Surrogate-model predictions

{"formula": "wurtzite ZnO", "sg": "P63mc", "case": "Be on Zn's site next to Ge on Zn's site", "xc": "ML-predicted HSE06", "remark": "shallow levels aren't counted", "transition level below conduction band (+1/0) [eV]": 0.04}
{"formula": "zinc-blende InP", "sg": "F-43m", "case": "interstitial Ni atom with As on the P sublattice as its nearest neighbour", "xc": "ML-estimated HSE06", "neutral-state association energy [eV]": 0.13}